## monoclinic CaLa5N6 [C2/m], Ca_La + La_Ca antisite pair, charge: 0
ML-r2SCAN meta-GGA results
energy cost of swapping two nearby atoms: -0.19 eV

## triclinic U2P4RhAuO16 [P-1], U_Au + Au_U antisite pair, charge: 0
ML-r2SCAN meta-GGA results
energy cost of swapping two nearby atoms: 4.33 eV

## CaMg2Pd9 [P4/mmm], Ca and Pd on each other's sites, charge: 0
ML-r2SCAN meta-GGA results
energy cost of swapping two nearby atoms: 1.29 eV

## hexagonal Ra2Hf7O16 [P-6m2], Ra_Hf + Hf_Ra antisite pair, charge: 0
ML-r2SCAN meta-GGA results
energy cost of swapping two nearby atoms: 4.09 eV

## LuYGaSbO7 [P4122], Y and Lu on each other's sites, charge: 0
ML-r2SCAN meta-GGA results
energy cost of swapping two nearby atoms: 0.05 eV

## tetragonal ZrMg2 [I4_1/amd], Mg_Zr + Zr_Mg antisite pair, charge: 0
ML-r2SCAN meta-GGA results
energy cost of swapping two nearby atoms: 0.70 eV

## triclinic mercury(II) metavanadate [P-1], Hg–V antisite pair, charge: 0
ML-r2SCAN meta-GGA results
energy cost of swapping two nearby atoms: 2.65 eV

## tetragonal La2Na3Ga4Ge [P-4m2], Ga_Ge + Ge_Ga antisite pair, charge: 0
ML-r2SCAN meta-GGA results
energy cost of swapping two nearby atoms: -0.15 eV

## orthorhombic iron tungstate [Pbcn], Fe_W + W_Fe antisite pair, charge: 0
ML-r2SCAN meta-GGA results
energy cost of swapping two nearby atoms: 2.26 eV

## tetragonal Mg6Ga10SiB2Ir5 [P4/mmm], Si_Mg + Mg_Si antisite pair, charge: 0
ML-r2SCAN meta-GGA results
energy cost of swapping two nearby atoms: 1.01 eV

## Sc3NiGa2C [Fd-3m], Ga and Ni on each other's sites, charge: 0
ML-r2SCAN meta-GGA results
energy cost of swapping two nearby atoms: 1.36 eV

## L12 VRh3, Rh–V antisite pair, charge: 0
ML-r2SCAN meta-GGA results
energy cost of swapping two nearby atoms: 1.66 eV

## orthorhombic Sc5Co2Mg4 [Pbam], Mg_Co + Co_Mg antisite pair, charge: 0
ML-r2SCAN meta-GGA results
energy cost of swapping two nearby atoms: 0.84 eV

## hexagonal Ba5Mg3 [P6_3/mcm], Mg_Ba + Ba_Mg antisite pair, charge: 0
ML-r²SCAN+rVV10 results
energy cost of swapping two nearby atoms: 0.62 eV

## tetragonal BaSc2P2 [I4/mmm], Sc_Ba + Ba_Sc antisite pair, charge: 0
ML-r2SCAN meta-GGA results
energy cost of swapping two nearby atoms: 3.21 eV

## orthorhombic Ba2LaTi3O9 [Cmmm], Ba_La + La_Ba antisite pair, charge: 0
ML-r²SCAN+U results
energy cost of swapping two nearby atoms: 0.00 eV